Machine-learning estimates, not calculations

Formula, Symmetry, System, Method, Remark, Result
monoclinic HfO2, -, La on the Hf sublattice as a nearest neighbour of interstitial Be, surrogate HSE06, -, defect-pair binding energy for La_Hf(0) + Be_i(+2) → La_Hf–Be_i(+2) 0.29 eV
4H-SiC, -, Mn on Si's site next to interstitial N, estimated HSE06, shallow levels aren't counted, transition level above valence band (-1/-2) 2.63 eV
wurtzite AlN, P63mc, substitutional La on the Al site directly beside substitutional C on the Al site, surrogate HSE06, -, fixed-charge binding energy (q = -2) 1.29 eV
hexagonal La2O3, P-3m1, Se_O-Ni_i pair, ML-HSE06, -, binding energy (positive if they attract) (Se_O(+6) + Ni_i(+2) → Se_O–Ni_i(+8)) -1.35 eV
2H-WS2, P63/mmc, one F atom in place of a host S atom and an empty S lattice site on neighbouring sites, ML-estimated HSE06, shallow levels aren't counted, +1/0 level relative to the VBM 0.5 eV
cubic BAs, F-43m, complex of the Sn_B substitutional defect and one H atom in an interstitial position at nearest-neighbour separation, ML-HSE06, -, binding energy of the pair in charge state 0 0.83 eV
SnO, -, "H on interstitial sites in charge state -1, tetragonal", ML-predicted HSE06, -, migration barrier 0.62 eV
silicon, -, silver on the silicon site next to a Si_i interstitial, estimated HSE06, shallow levels aren't counted, ε(0/-1) above the valence band maximum 1.04 eV
GaSb, F-43m, "Br interstitial carrying total charge -1, zinc-blende", surrogate r2SCAN, -, migration barrier 0.91 eV
zinc-blende ZnSe, -, one Br atom in place of a host Se atom in the first coordination shell of Cr at an interstitial site, ML-predicted HSE06, -, binding energy (positive if they attract) (Fermi level at mid-gap) -0.25 eV
β-Ga2O3, C2/m, complex of a Re_Ga substitution and a Te atom occupying an O site, ML-HSE06, -, binding energy when E_F lies at the host's own trapped hole's level -3.07 eV
ceria (CeO2), Fm-3m, one Ti atom in place of a host Ce atom immediately neighbouring B on the Ce sublattice, ML-predicted HSE06, shallow levels aren't counted, +3/+2 level below the conduction band minimum 2.98 eV
rock-salt MgO, -, complex of a vacancy left by a missing O atom and Se on the O sublattice at nearest-neighbour separation, ML-HSE06, shallow levels aren't counted, transition level above valence band (+3/+2) 0.34 eV
C, Fd-3m, substitutional B neighboring the vanadium interstitial, surrogate HSE, -, pairing energy (energy cost of separating the pair) for neutral pair from neutral constituents 5.25 eV
LaAlO3, -, "interstitial In atom [+1], rhombohedral", surrogate r2SCAN, -, diffusion barrier 1.03 eV
anatase TiO2, -, 1NN complex of interstitial H with Sc on the Ti sublattice, estimated HSE06, -, neutral-state association energy 2.94 eV
tetragonal SrTiO3, -, substitutional Li on the Ti sublattice paired with P replacing an O atom, ML-HSE06, -, fixed-charge binding energy (q = 0) 1.36 eV
"In0.5Ga0.5As, with In and Ga in alternate (001) planes (the real alloy is mostly random)", -, 1NN complex of the W_Ga substitutional defect with Ba on the Ga sublattice, estimated HSE06, -, binding energy (positive if they attract) (Ba_Ga(-1) + W_Ga(+1) → Ba_Ga–W_Ga(0)) 0.34 eV
θ-Al2O3, -, Ag at an Al site next to an O vacancy, ML-predicted HSE06, -, binding energy (Fermi level at mid-gap) 3.7 eV
GaN, P63mc, "Zn(Ga) diffusing via V(Ga) [-3], wurtzite", ML-estimated r2SCAN, -, diffusion barrier 2.17 eV
zinc-blende CdTe, F-43m, first-neighbour pair formed by one Ga atom in place of a host Cd atom and one Si atom in place of a host Te atom, ML-predicted HSE06, -, binding energy of the -1 complex 0.9 eV
ZnTe, F-43m, "Zn-site Ag with an adjacent Zn vacancy with charge -3, zinc-blende", surrogate r2SCAN, -, diffusion barrier 1.26 eV
YOF, R-3m, "interstitial Ti atom, q = +4, rhombohedral", estimated HSE06, -, diffusion barrier 2.21 eV
bixbyite In2O3, -, Ca_In-Si_In pair, estimated HSE06, -, "energy lowering upon pairing, Ca_In(-1) + Si_In(+1) → Ca_In–Si_In(0) 0.67 eV"